## Lu2Si2O7(110) (C2/m) grown on SiO2(01-11) (P3_221)
ML-r²SCAN+rVV10 results
remark: this method failed a lab check
work of interfacial separation: 2.15 J m-2

## P42/mnm RuO2(100) on Pnma Pt2Ge3(100)
ML-r²SCAN+rVV10 results
remark: this method failed a lab check
work of interfacial separation: 1.82 J m-2

## CdF2(111) (Fm-3m) grown on YIr2(110) (Fd-3m)
ML-r²SCAN+rVV10 results
remark: this method failed a lab check
work of interfacial separation: 2.12 J m-2

## PbTiO3(100) (P4mm) grown on V3B2(201) (P4/mbm)
ML-r²SCAN+rVV10 results
remark: this method failed a lab check
work of interfacial separation: 2.54 J m-2

## GaSb(111)A (F-43m) grown on YVO4(100) (I4_1/amd)
ML-r²SCAN+rVV10 results
remark: this method failed a lab check
work of interfacial separation: 0.62 J m-2

## RuSb2(010) (Pnnm) grown on ZrN(100) (Fm-3m)
ML-r²SCAN+rVV10 results
remark: this method failed a lab check
work of interfacial separation: 1.47 J m-2

## PtIn2(111) (Fm-3m) grown on RuAl(100) (Pm-3m)
ML-r²SCAN+rVV10 results
remark: this method failed a lab check
work of interfacial separation: 3.66 J m-2

## Ca(100) (Fm-3m) grown on Lu2O3(110) (Ia-3)
ML-r²SCAN+rVV10 results
remark: this method failed a lab check
work of interfacial separation: 1.31 J m-2

## MgAl2Se4(0001) (R-3m) grown on ScAlO3(100) (Pnma)
ML-r²SCAN+rVV10 results
remark: this method failed a lab check
work of interfacial separation: 0.34 J m-2

## RbNdS2(0001) (R-3m) grown on GaP(110) (F-43m)
ML-r²SCAN+rVV10 results
remark: this method failed a lab check
work of interfacial separation: 0.21 J m-2

## Zr(10-11) (P6_3/mmc) grown on HfSiO4(101) (I4_1/amd)
ML-r²SCAN+rVV10 results
remark: this method failed a lab check
work of interfacial separation: 2.20 J m-2

## Y2MoO6(010) (C2/c) grown on ZrS2(0001) (P-3m1)
ML-r²SCAN+rVV10 results
remark: this method failed a lab check
work of interfacial separation: 0.41 J m-2

## Sn(100) (I4_1/amd) grown on Sc(10-11) (P6_3/mmc)
ML-r²SCAN+rVV10 results
remark: this method failed a lab check
work of interfacial separation: 2.74 J m-2

## Bi2O2Te(112) (I4/mmm) grown on BaNiO3(10-10) (P6_3/mmc)
ML-r²SCAN+rVV10 results
remark: this method failed a lab check
work of interfacial separation: 0.67 J m-2

## I41/amd Mo2N(001) on Fm-3m TiC(100)
ML-r²SCAN+rVV10 results
remark: this method failed a lab check
work of interfacial separation: 4.01 J m-2

## BaTiO3(110) (P4mm) grown on PdSe2(001) (Pbca)
ML-r²SCAN+rVV10 results
remark: this method failed a lab check
work of interfacial separation: 0.43 J m-2

## CrB(010) (Cmcm) grown on SrWO4(112) (I4_1/a)
ML-r²SCAN+rVV10 results
remark: this method failed a lab check
work of interfacial separation: 1.47 J m-2

## P42/mnm IrO2(110) on Pbca ZnAs(001)
ML-r²SCAN+rVV10 results
remark: this method failed a lab check
work of interfacial separation: 1.91 J m-2

## SrF2(111) (Fm-3m) grown on Zn2PN3(100) (Cmc2_1)
ML-r²SCAN+rVV10 results
remark: this method failed a lab check
work of interfacial separation: 0.69 J m-2

## Pmc21 AlGaN2(100) [wurtzite (11-20)] on Fm-3m LaH2(111)
ML-r²SCAN+rVV10 results
remark: this method failed a lab check
work of interfacial separation: 1.99 J m-2

## VRh3(111) (Pm-3m) grown on CuS(0001) (P6_3/mmc), fit 2
ML-r²SCAN+rVV10 results
remark: this method failed a lab check
work of interfacial separation: 2.82 J m-2

## PrScO3(001) (Pnma) grown on Ge(110) (Fd-3m)
ML-r²SCAN+rVV10 results
remark: this method failed a lab check
work of interfacial separation: 1.50 J m-2

## P21/c La2Si2O7(001) on I4/mmm Bi2O2Se(101)
ML-r²SCAN+rVV10 results
remark: this method failed a lab check
work of interfacial separation: 0.76 J m-2

## Ba2BiSbO6(01-12) (R-3) grown on RbYS2(10-11) (R-3m)
ML-r²SCAN+rVV10 results
remark: this method failed a lab check
work of interfacial separation: 0.68 J m-2